Learned estimates of DFT results for materials that may not exist (not simulated directly)

We ran ML-HSE06 on Y2CrMoO6 [Im-3m, cubic] and found that its electronic contribution to the dielectric constant is 5.35. We ran ML-r²SCAN and r²SCAN+rVV10 on C5H6BiCl4B [Cmce, orthorhombic] and found that its electronic contribution to the dielectric constant is 3.17.